Approximate values: calculated results with some random noise added.

Next is C on Al's site next to Si on Al's site in alpha-Al2O3 (R-3c) (remark: C_Al–Si_Al(-2) has rearranged away from the named sites; the host may rearrange around C_Al–Si_Al(-2); C_Al–Si_Al(-3) has rearranged away from the named sites; the host may rearrange around C_Al–Si_Al(-3)), where approximate HSE06 puts the E<sub>c</sub> − ε(2−/3−) at 2.4 eV.
Approximate r2SCAN (VASP, relaxed) | wide sample 10 of the a-Ti<sub>0.50</sub>(Si,Ge)0.50/Si<sub>0.5</sub>Ge<sub>0.5</sub> contact stack with one Si atom of the amorphous film (site 6, adjacent to 4 Ti and 2 Si) replaced by Se | electron Schottky barrier shift Δφ<sub>Bn</sub> | -0.02 eV
For the electron Schottky barrier shift Δφ<sub>Bn</sub> for the amorphous Ti<sub>0.50</sub>(Si,Ge)0.50 contact to Si<sub>0.5</sub>Ge<sub>0.5</sub> with Si replaced by P at film site 19 (neighbouring atoms 7 Ti, 1 Ge and 1 Si, wide sample 3), the approximate HSE06 (VASP, unrelaxed) value is 0.2 eV.
Evaluating the dopant segregation energy (interface minus Si bulk) for substitutional Zn on Ge or Si sites at the Si<sub>0.75</sub>Ge<sub>0.25</sub>/Si(001) interface (1.69×10¹⁴ per cm²) (remark: the alloy is an ordered stand-in) with approximate r2SCAN gives about -0.2 eV.
Checked the approximate HSE06 migration barrier height along [0 0 1] for V<sub>O</sub>-mediated C<sub>O</sub> diffusion in SnO<sub>2</sub> (P4<sub>2</sub>/mnm, no. 136, rutile, net charge 0, unpaired electrons: 2) (remark: At the lowest form or the saddle a carrier is only weakly bound, and spreads over much of the supercell) and got 2.26 eV.
Approximate HSE06+SOC E<sub>c</sub>(In<sub>0.4375</sub>Al<sub>0.5625</sub>As<sub>0.5</sub>P<sub>0.5</sub>) - E<sub>c</sub>(In<sub>0.8125</sub>Ga<sub>0.1875</sub>As<sub>0.0625</sub>P<sub>0.9375</sub>) for In0.8125Ga0.1875As0.0625P0.9375/In0.4375Al0.5625As0.5P0.5 on InP(001): about 0.4 eV.
The predicted segregation energy at the most favorable site for gold containing dissolved bromine at 600 kelvin, using approximate r2SCAN, is -0.86 eV.
Next is Ga in place of Ge or Si at the interface of Ge on Si0.25Ge0.75(001) (1.59×10¹⁴ per cm²) (remark: the alloy is an ordered stand-in), where approximate r2SCAN puts the energy to move the impurity from the Si<sub>0.25</sub>Ge<sub>0.75</sub> interior to the germanium interior at -0.14 eV.
Question: For Pm-3m ZrRu(110) on F-43m AlSb(110) (remark: this method failed a lab check: a barrier's change between two metals on one substrate), what is the electron Schottky barrier in approximate r2SCAN+rVV10 with HSE06 band edges? Answer: about 1.1 eV.
Evaluating the ε(1+/0) − E<sub>v</sub> for the Ti<sub>Hf</sub>–Sc<sub>Hf</sub> pair in HfZrO<sub>4</sub> (Pc, no. 7, an ordered alloy) (remark: the host may rearrange around Sc_Hf–Ti_Hf(+1)) with approximate PBE0 gives 0.92 eV.
The E<sub>bind</sub> for Fermi level at the conduction band minimum (positive = bound) for the Sn<sub>Ga</sub>–N<sub>As</sub> pair in zinc-blende GaAs (F-43m, no. 216), according to approximate HSE06, is about 0.53 eV.
The short answer is that the approximate HSE06 E<sub>bind</sub> for neutral defects (positive = bound) for N on O's site next to a vacancy of Al in α-Al2O3 (R-3c) (remark: N_O–v_Al can rearrange into a lower defect; v_Al can rearrange into a lower defect) is 3.5 eV.
For the β-AlGaO<sub>3</sub>–β-(Al<sub>0.375</sub>Ga<sub>0.625</sub>)<sub>2</sub>O<sub>3</sub> heterointerface on β-Al<sub>0.75</sub>Ga<sub>1.25</sub>O<sub>3</sub>(001) (remark: this method failed a lab check: barrier for holes), the E<sub>v</sub>(β-AlGaO<sub>3</sub>) - E<sub>v</sub>(β-Al<sub>0.75</sub>Ga<sub>1.25</sub>O<sub>3</sub>) expected from approximate dielectric-dependent hybrid+SOC is about -0.1 eV.
For a system consisting of the S-on-Si defect in atomic layer 1 (site 1, next to 4 Si atoms) of the Si/amorphous Ti<sub>0.50</sub>Si<sub>0.50</sub> junction, sample 20, the approximate HSE06+SOC ΔE<sub>seg</sub> (bulk reference) is about -1.17 eV.
For the P-on-Si defect in atomic layer 5 (site 1, next to 4 Si atoms) of the Si/amorphous Ti<sub>0.50</sub>Si<sub>0.50</sub> junction, sample 3, approximate r2SCAN (VASP, relaxed) gives the electron Schottky barrier shift Δφ<sub>Bn</sub> as -0.38 eV.
For substitutional N on the As or P site at the In<sub>0.5</sub>Ga<sub>0.5</sub>P/GaAs(001) heterointerface (1.56×10¹⁴ per cm²), the approximate r2SCAN segregation energy E<sub>seg</sub> from the GaAs interior is about -0.20 eV.
The approximate r2SCAN+rVV10 data give the work of separation without relaxation for the antimony(01-12)–monolayer tin monoxide interface as 0.0 J/m2.
The approximate HSE06 data give the migration barrier in all three dimensions for H migration by the interstitial mechanism in GaAs (F-43m, zinc-blende, charge -1) as 0.89 eV.
